Learned estimates of DFT results for real and hypothetical materials:

Compound & Symmetry & Functional & Remark & Result \\
\hline
Mn$_2$Bi$_3$Sb$_3$O$_{14}$ & R$\bar{3}$m, no. 166 & ML-r²SCAN+U & - & enthalpy of formation -1.69 eV per atom \\
49HfO$_2$-39SnO$_2$-12MgO glass (mol%) & - & ML-r²SCAN & a learned potential made the glass & static dielectric constant ε$_0$ 16.3 \\